Properties predicted by machine learning for known or invented materials (not simulated directly):

- amorphous Ti37Pt30Ta22Al11 oxide: ML-r2SCAN+rVV10 (remark: a learned potential made the glass) formation energy -2.7 eV atom⁻¹
- SrY2Si3O10 [P-1], Fe on Y's site: ML-DFT-HSE06 (remark: further charges may be stable) E(+/0) - E_VBM 0.5 eV